A fitted model's guesses for materials that may not exist (not simulated directly)

With ML-r2SCAN, we obtain for Ir5 La2 P4 (Fmmm, orthorhombic) a modulus of elasticity in shear of 80 GPa.